{"compound": "Pm-3m CsPbF3(110) on Fm-3m Cu(111), fit 4", "method": "ML-r2SCAN+rVV10", "remark": "this method failed a lab check", "work of separation (WoS) [J m-2]": 0.7}
{"compound": "Pnma ZrPtGe(101) on P63mc AlN(11-20), fit 2", "method": "ML-r2SCAN+rVV10", "remark": "this method failed a lab check", "work of separation (WoS) [J m-2]": 2.2}